This document contains no calculations or measurements, only machine-learned estimates of what each named method would give. Some random noise has been added.

Going by ML-predicted r2SCAN, the interface segregation energy for Se at a site normally held by Si sitting between the YGa6 (relaxed from COD 1523759) film and the Si(111) surface (remark: an idealized interface) should be -2.16 eV.
With exchange and correlation described by ML-predicted r2SCAN, the best-site segregation energy for the C interstitial at the interface of Si(001) with an overlayer of Y5Ge3 (remark: an idealized interface) is -3.0 eV.
The ML-predicted r2SCAN bulk-to-interface segregation energy for the PtTe2 (relaxed from COD 1537197)/Si(110) heterointerface hosting substitutional C on the Si site (remark: an idealized interface) is -0.3 eV.
The segregation energy (final minus initial energy as the dopant leaves the semiconductor interior for the best interface site) that ML-predicted r2SCAN assigns to interstitial Ag sitting between the EuSi2 (ThSi2 type) film and the Si(001) surface (remark: an idealized interface) is -3.13 eV.
The segregation energy (dopant energy at the best interface site minus that inside the semiconductor) obtained with ML-predicted r2SCAN for interstitial Na placed at the ZrW2 (relaxed from COD 1540828)-on-Si(110) interface (remark: an idealized interface) is about -2.3 eV.
In the case of the W interstitial at the plane of contact between Sr5Ge3 and SiGe(001) (remark: an idealized interface), the segregation energy (final minus initial energy as the dopant leaves the semiconductor interior for the best interface site) from ML-predicted r2SCAN is -1.7 eV.
Density functional theory with ML-predicted r2SCAN puts the interface segregation energy (lowest-energy interface site minus semiconductor bulk site) for an extra Mo atom between lattice sites at the Si(110) face beneath a layer of W (remark: an idealized interface) at -1.63 eV.
If you need the solute segregation energy (energy with the dopant at its preferred interface site less that with it in the semiconductor) for a substitutional Te atom at the interface that SiGe(110) forms with Nb3Rh (relaxed from COD 1538197) (remark: an idealized interface), ML-predicted r2SCAN gives -2.1 eV.
For the interface segregation energy (referenced to the dopant inside the semiconductor, negative if the best interface site attracts it) of the Na (bcc)/Ge(111) heterointerface hosting Se occupying one Ge site (remark: an idealized interface), ML-predicted r2SCAN yields -2.9 eV.
Modelling Cr at an interstitial site at the junction of amorphous Y0.8Sr0.2O1.4 and Si(001) (remark: an idealized interface; a learned potential made the glass) with ML-predicted r2SCAN, one finds that the interface segregation energy (referenced to the dopant inside the semiconductor, negative if the best interface site attracts it) is 0.2 eV.
ML-predicted r2SCAN | Co at an interstitial site located at the Ge(111)/Ir2Si boundary (remark: an idealized interface) | energy of segregation (dopant at the optimal interface site minus dopant in the semiconductor) | -2.3 eV
The ML-predicted r2SCAN data give the segregation energy (minimum dopant energy over interface sites minus its energy within the semiconductor) for a substitutional Al atom at the amorphous La0.8Si0.2O1.6/Si(001) interface (remark: an idealized interface; a learned potential made the glass) as -1.3 eV.
For the interfacial segregation energy (energy at the preferred interface site, taking the semiconductor interior as zero) of a single Mo interstitial where Hf3Ge2 meets Si(001) (remark: an idealized interface), ML-predicted r2SCAN yields -2.8 eV.
ML-predicted r2SCAN predicts the interface segregation energy (lowest-energy interface site minus semiconductor bulk site) for substitutional Al at the junction of amorphous Sc0.9Si0.1O1.55 and Ge(001) (remark: an idealized interface; a learned potential made the glass) to be -2.3 eV.
